Estimated by a model fitted to DFT

1. P-4m2 AlInAs2(001) [zincblende (100)] on Pnnm FeSe2(101): ML-predicted r2SCAN+rVV10 separation work 0.86 J/m^2
2. Zr5Si3(0001)/CoGa(110): ML-predicted r2SCAN+rVV10 separation work 3.23 J/m^2
3. HfB12(100)/ZnP2(001): ML-predicted r2SCAN+rVV10 (remark: this method failed a lab check: work of separation) separation work 2.54 J/m^2
4. YNiSb(110)/Bi2S3(100): ML-predicted r2SCAN+rVV10 separation work 1.41 J/m^2
5. TaN(10-11) (P-62m)/AlB2(0001): ML-predicted r2SCAN+rVV10 separation work 2.94 J/m^2
6. β-W(110)/Cu3Al(001): ML-predicted r2SCAN+rVV10 separation work 4.02 J/m^2
7. Hf2Te(001)/LaTaO4(001): ML-predicted r2SCAN+rVV10 (remark: this method failed a lab check: work of separation) separation work 1.03 J/m^2
8. Li(100)/Ti3O(0001): ML-predicted r2SCAN+rVV10 separation work 1.82 J/m^2
9. ε-GaSe(0001)/Bi2O2Se(101): ML-predicted r2SCAN+rVV10 separation work 0.28 J/m^2
10. Pm-3m MgAu(110) on I41/amd TbVO4(100): ML-predicted r2SCAN+rVV10 (remark: this method failed a lab check: work of separation) separation work 0.98 J/m^2
11. F-43m HfPdSn(100) on F-43m GaN(100): ML-predicted r2SCAN+rVV10 separation work 4.01 J/m^2
12. Sb2Te2Se(0001)/Ag2BaS2(0001): ML-predicted r2SCAN+rVV10 separation work 0.55 J/m^2
13. Ti-terminated Ti3AlC2(0001) with a Zn(0001) overlayer: ML-predicted r2SCAN+rVV10 (remark: this method has passed no lab check, and failed one on pairs that react) ideal work of separation (W_sep) 3.39 J/m^2
14. Ti3Ge(110)/TlI(010): ML-predicted r2SCAN+rVV10 (remark: this method failed a lab check: work of separation) separation work 0.91 J/m^2
15. Ta2C(01−11) with an Al(111) overlayer: ML-predicted r2SCAN+rVV10 (remark: this method has passed no lab check, and failed one on pairs that react) ideal work of separation (W_sep) 3.03 J/m^2
16. Pbam Ru5Si3(010) on P6/mmm TiB2(10-12): ML-predicted r2SCAN+rVV10 separation work 4.88 J/m^2
17. TiSi-terminated Ti5Si3(10−11) with a Be(0001) overlayer: ML-predicted r2SCAN+rVV10 (remark: this method has passed no lab check, and failed one on pairs that react) ideal work of separation (W_sep) 2.6 J/m^2
18. Co2MnSi(110)/In(101): ML-predicted r2SCAN+rVV10 separation work 2.18 J/m^2
19. MnBi(10-10)/LaPd3(111): ML-predicted r2SCAN+rVV10 separation work 1.64 J/m^2
20. Ga2AsP(112) [zincblende (110)]/La2Zr2O7(110): ML-predicted r2SCAN+rVV10 separation work 0.9 J/m^2
21. YPt3(100)/PtGe2(101): ML-predicted r2SCAN+rVV10 separation work 3.25 J/m^2
22. cubic ZrO2(110)/hexagonal CdSe(11-20): ML-predicted r2SCAN+rVV10 separation work 0.6 J/m^2
23. Pm-3m KZnF3(110) on I-42d CuInSe2(110): ML-predicted r2SCAN+rVV10 separation work 0.68 J/m^2
24. Ir(100)/LaFeO3(100): ML-predicted r2SCAN+rVV10 (remark: this method failed a lab check: work of separation) separation work 2.03 J/m^2